## MnMo2SbO8 (space group C2/c)
ML-r2SCAN results
polaron binding energy E_pol (electron): 168 meV

## ThCoBi (space group F-43m)
ML-r²SCAN+rVV10 and r²SCAN results
polaron binding energy E_pol (electron): 4 meV

## Al2SeS2 (space group P21/c)
ML-r²SCAN+rVV10 and r²SCAN results
polaron binding energy E_pol (electron): 51 meV

## Cu2InGaSe3Pt (space group P1)
ML-r2SCAN results
polaron binding energy E_pol (electron): 4 meV

## Y4O4Se3 (space group Amm2)
ML-r2SCAN results
polaron binding energy E_pol (electron): 48 meV

## TmAgP2Se6 (space group P-31c)
ML-r²SCAN+rVV10 and r²SCAN results
polaron binding energy E_pol (electron): 34 meV

## NaCu2TaS4 (space group P-42m)
ML-r2SCAN results
polaron binding energy E_pol (electron): 29 meV

## ordered W0.5Mo1.5OS3 (space group P-6m2)
ML-r²SCAN+rVV10 and r²SCAN results
polaron binding energy E_pol (electron): 2 meV

## RaCaTe2 (space group R-3m)
ML-r²SCAN+rVV10 and r²SCAN results
polaron binding energy E_pol (electron): 32 meV

## Cd3S2Se (space group Cc)
ML-r²SCAN+rVV10 and r²SCAN results
polaron binding energy E_pol (electron): 15 meV

## Bi2(BaO4)(TeO3)2 (space group C2/c)
ML-r2SCAN results
polaron binding energy E_pol (electron): 151 meV

## BaCa2Se3 (space group P-3m1)
ML-r²SCAN+rVV10 and r²SCAN results
polaron binding energy E_pol (electron): 48 meV